Neural-network predictions for known or invented materials (not simulated directly):

CrLaN₂ (space group P4/mmm, No. 123), neutral chromium vacancy (V(Cr)), Cr-rich by ML-r²SCAN+U -> E_form 2.63 eV
amorphous As56Y30Mg14 oxide by ML-HSE06 hybrid DFT (remark: a learned potential made the glass) -> predicted gap with tail states 4.78 eV
AuGd₄Hg₂Y₂(100) (space group C222₁, No. 20) by ML-BEEF-vdW, on RPBE's structures -> N adsorption energy (BEEF-vdW) -2.56 eV
InGaAs (In fraction 0.5)/InAlAs (In fraction 0.25) interface grown on AlP(001) by ML-HSE06 + spin-orbit coupling (remark: this method failed a lab check) -> hole barrier from the first layer into the second layer 0.51 eV
monolayer Bi2Te3 on Bi(01-12) by ML-r²SCAN+rVV10 -> ideal work of separation (unrelaxed) 0.35 J/m²
Bi₄Mn₄Ni₇SnSr₂ (space group Fm3̄m, No. 225) by ML-HSE06 hybrid DFT -> predicted Eg 0.00 eV
As₂BaIn₂(001) (space group P2/m, No. 10), from the bulk band edges by ML-HSE06 hybrid DFT -> valence band maximum below the vacuum level 3.51 eV
lutetium cobaltite(010) (space group Pnma, No. 62) by ML-r²SCAN+U -> valence band maximum below the vacuum level 6.01 eV
Sr2CuRhO6 (space group I4/m) by ML-HSE06 hybrid DFT -> predicted Eg 0.74 eV
tetragonal CuInSe₂ (110) on top of cubic SnS (100) by ML-r²SCAN+rVV10 with HSE06 band edges -> hole barrier from the film into the substrate -0.56 eV
Bi₅Ga₂In₅ (space group C2/m, No. 12) by ML-r²SCAN+rVV10 -> Drude plasma frequency 5.19 eV
Y3Al2 (space group P4/mbm) by ML-r2SCAN meta-GGA -> modulus of elasticity in shear 36.0 GPa
TiTl(0001) (space group P6/mmm, No. 191) by ML-r²SCAN+rVV10 -> E_surf 1.31 J/m²
BiCu₃La(101) (space group P4/nmm, No. 129) by ML-r²SCAN+rVV10 -> E_surf 1.10 J/m²
Ge₃Sc₄SiTe₁₇Zn₆ (space group R3, No. 146) by ML-r2SCAN meta-GGA -> lattice contribution to the thermal conductivity at 300 K (directional average, single isotope per element, r2SCAN + BTE) 0.95 W/mK
gold, dilute-limit Nb incorporation by ML-r2SCAN meta-GGA -> heat of solution with respect to the pure elemental solute 0.14 eV
Cu₂GaSbTe₄ (space group I4̄2m, No. 121), vacancy-mediated copper self-diffusion, ion charge: 1, path: the easiest by ML-r²SCAN+rVV10 on a learned potential's paths -> Em 0.85 eV
In₂LiRu(331) (space group Fm3̄m, No. 225) by ML-DFT (PBEsol) -> E_vac − EF 4.02 eV
CaFe₅O₇(001) (space group P2₁/m, No. 11) by an ML model of the study of adsorption in HSE06+D4 (starting from r²SCAN's structures) -> ΔE_ads(OH) at the HSE06-D4 level -0.55 eV
Ca₃O₁₅Ta₄Ti(100) (space group Cmc2₁, No. 36) by ML-r2SCAN meta-GGA -> E_surf 1.09 J/m²
Ga3Ge21Pd35Ru5 (space group R-3m) by ML-r²SCAN+rVV10 -> predicted Eg 0.00 eV
C₁₇H₁₆N₂O₅ (space group P1̄, No. 2) by ML-r²SCAN+rVV10 -> effective mass of electrons 8.3 m_e
Cd₄Nd₃O₁₅Pt₂ (space group P2₁/c, No. 14) by ML-r²SCAN+U (remark: without LO-TO splitting) -> top zone-centre optical mode 667 cm⁻¹
Zn3LaSbTe3 (space group Pmm2) by ML-HSE06 hybrid DFT -> predicted Eg 0.88 eV